crystal, space group, system, method, remark, result
Hg3ZnSe4, Pmn21, temperature: 300, ML-r²SCAN, -, mean lattice thermal conductivity with one isotope of each element at 300 K by the Boltzmann equation in r2SCAN 0.48 W/(m K)
NaLi5O3, "P-43m, no. 215", -, ML-r²SCAN, -, static permittivity 9.2
Sr5C4S, "Cm, no. 8", -, ML-HSE06, -, predicted band gap 0.00 eV
MoS2 (0001) (P63/mmc) on Mo3Al2C (100) (P4132), -, -, ML-r2SCAN+rVV10, this method failed a lab check, work of separation 1.31 J/m²
Mn5Pd3O16, Fdd2, -, "ML-r2SCAN, with HSE06's ε∞", -, static permittivity 15.7
BaSe2, "C2/c, no. 15", "selenium-site phosphorus (P_Se), at the chemical potential limit most favorable to the defect", ML-r2SCAN+rVV10 with HSE06 band edges, further charges may be stable, formation energy with Fermi level in mid gap 2.30 eV
Pd(001) on GeO2(100) (rutile structure), -, -, ML-r2SCAN+rVV10 with HSE06 band edges, -, electron barrier 0.01 eV
Sc5AgGe3(30-34) surface, "P63/mcm, no. 193", -, ML-r²SCAN, -, work function 3.69 eV
ordered Cd0.2Zn0.8Se, "R3m, no. 160", zinc-site lithium (Li_Zn), ML-r2SCAN with HSE06 band edges, further charges may be stable, transition level above valence band (0/-1) 0.10 eV
NaGdCu2F8(100) surface, "I422, no. 97", -, ML-r²SCAN, -, surface energy 0.55 J/m2
V8Co, "C2/m, no. 12", -, ML-r²SCAN, -, bulk modulus 182 GPa
"CdS0.375Se0.5625Te0.0625/ZnxMg1−xTe (x = 0.3125), coherently strained to (001)-oriented InP", -, -, ML-HSE06 + SOC, this method failed a lab check, hole barrier from the first layer into the second -0.58 eV
"BaxPb1−xTiO3 (x = 0.5)/CaSnO3, coherently strained to (001)-oriented CaHfO3", -, -, an ML model of a dielectric-dependent hybrid + SOC, this method failed a lab check, electron barrier from the first layer into the second 0.62 eV
CaLa2Si2Te2(01-18) surface, "R-3m, no. 166", -, ML-r²SCAN, -, work function 3.48 eV
Sr3La6Mn2PdO15, "P4/mbm, no. 127", at a temperature of 300 K, ML-r²SCAN, -, isotopically pure lattice thermal conductivity 1.69 W/(m K)
Al4GeSb2Te, "I-42m, no. 121", at a temperature of 300 K, ML-r2SCAN+rVV10, -, isotopically pure lattice thermal conductivity 30.7 W/(m K)
HgGa2S2, "P3m1, no. 156", -, ML-r2SCAN+rVV10, -, shear modulus 16.1 GPa
Mg2HgSe3, "P63/mcm, no. 193", at a temperature of 300 K, ML-r²SCAN, -, isotopically pure lattice thermal conductivity 1.41 W/(m K)
NdAuO3(10-1) surface, "P21/m, no. 11", from the bulk band edges, ML-r²SCAN, 4f levels left out, ionization energy 5.68 eV
TaS3 (10-1) (P21/m) on Cr (100) (Im-3m), -, -, ML-r2SCAN+rVV10, this method failed a lab check, work of separation 2.21 J/m²
"Ba0.5Pb0.5Hf0.25Ti0.75O3/PbTiO3, coherently strained to (001)-oriented SrSnO3", -, -, an ML model of a dielectric-dependent hybrid + SOC, this method failed a lab check, electron barrier from the first layer into the second 0.06 eV
amorphous SiO2/HfO2 stack with a layer of tellurium oxide at a cation areal density of 3.6×10¹⁴ cm⁻², -, -, ML-r²SCAN, a learned potential made the glass; this method failed a lab check; the HfO2 is largely crystalline, threshold shift -0.913 V
Li2HfTe3, "P21/m, no. 11", -, ML-r2SCAN+rVV10, -, mean lattice thermal conductivity with one isotope of each element at 300 K by the Boltzmann equation in r2SCAN 1.43 W/(m K)
"PbZrxTi1−xO3 (x = 0.25)/Ba0.5Ca0.5Hf0.75Ti0.25O3, coherently strained to (001)-oriented BaTiO3", -, -, an ML model of a dielectric-dependent hybrid + SOC, this method failed a lab check, electron barrier from the first layer into the second 0.90 eV